Approximate values from a learned model (not simulated directly).

W13In3 [#38]
functional: ML-r²SCAN
elastic stiffness constant C13: 146 GPa